Surrogate-model predictions for real and hypothetical materials (not simulated directly).

Crystal, Method, Density ρ [g/cm3]
a-Ge0.66Sr0.23Y0.11O1.715, an ML model of a learned potential, 3.99
amorphous Si81Ti19 oxynitride with 19% N, an ML model of a learned potential, 2.58
amorphous Al59Y28Si13 oxide, an ML model of a learned potential, 3.56
a-As0.27Sb0.06Te0.67, an ML model of a learned potential, 5.65
a-La0.38Si0.33Al0.29O1.665, an ML model of a learned potential, 4.20
"a-MgSiOxNy (Mg:Si = 57:43, O:N = 95:5)", an ML model of a learned potential, 2.72
a-Si0.89Al0.07Sr0.04O1.925, an ML model of a learned potential, 2.30
amorphous As25Te28Se33S14, an ML model of a learned potential, 4.51
amorphous Y59Si29Mg12 oxide, an ML model of a learned potential, 4.30
amorphous Si85La15 oxynitride with 40% N, an ML model of a learned potential, 3.34
a-La0.35Si0.3Al0.26Ta0.09O1.74, an ML model of a learned potential, 4.62
"a-SiAlYOxNy (Si:Al:Y = 83:14:3, O:N = 69:31)", an ML model of a learned potential, 2.68
a-As0.34Te0.42Se0.12S0.12, an ML model of a learned potential, 4.84
a-Ge0.11As0.21Sb0.22Se0.46, an ML model of a learned potential, 4.81
amorphous La51Si42Sc7 oxide, an ML model of a learned potential, 4.73
a-Ta0.6Sr0.29Si0.11O2.01, an ML model of a learned potential, 6.03
a-Si0.75Y0.13La0.09Ta0.03O1.905, an ML model of a learned potential, 3.10
a-As0.2Sb0.21Se0.59, an ML model of a learned potential, 4.74
a-Si0.63Sr0.3Sc0.07O1.665, an ML model of a learned potential, 3.09
a-Ga0.28As0.2Se0.52, an ML model of a learned potential, 4.52
amorphous Al70As30 oxynitride with 23% N, an ML model of a learned potential, 3.44
amorphous Si49Y30Sc21 oxide, an ML model of a learned potential, 3.52
a-Si0.57Ta0.29Al0.14O2.075, an ML model of a learned potential, 3.63
a-Al0.72Si0.24Ta0.04O1.66, an ML model of a learned potential, 3.00
amorphous Si49Al32Sr19 oxynitride with 37% N, an ML model of a learned potential, 3.18
a-Si0.56Sr0.38Ti0.06O1.62, an ML model of a learned potential, 3.28
a-Ge0.38Si0.08Sb0.19Se0.35, an ML model of a learned potential, 4.72
a-As0.24Te0.42Se0.34, an ML model of a learned potential, 5.00
amorphous Ti52Si48 oxynitride with 28% N, an ML model of a learned potential, 3.40
amorphous Sb14Se86, an ML model of a learned potential, 4.53
a-Ge0.11As0.23Sb0.17Se0.15S0.34, an ML model of a learned potential, 3.98
amorphous As40Si7Te53, an ML model of a learned potential, 5.12